Estimates, from a fitted model

For each compound: ML-estimated elastic constant C13 [GPa]; ML-estimated highest phonon frequency [cm⁻¹]; ML-estimated θ_D [K]
Ti₁₀O₇ | 113 540 606
SrMgC₂O₆ | 55 1500 492
Mo5B2Ge | 193 550 484
Sb₀.₉₆Te₀.₀₄ | 25.6 150 196
Al₀.₈In₀.₂ | 53 300 296
Ta5Sn2Ge | 109 270 275
Si₃B₂O₉ | 43.0 1300 670
Pr₀.₉₈Sb₀.₆₄₈B₀.₁₆₂Te₁.₂₁ | 29.3 330 207
H₁.₇Au₀.₃ | 8.2 2700 168
RbBSe₂ | 10.5 890 139
YFe₂SiB₂ | 73 650 584
Fe(BrO₃)₃ | 16.6 890 266
In3BN4 | 117 990 460
LiBiH₄ | 11.6 1800 214
Cs₆KLiTeO₇ | 20.0 670 179
Li2In2AlF11 | 37.2 670 385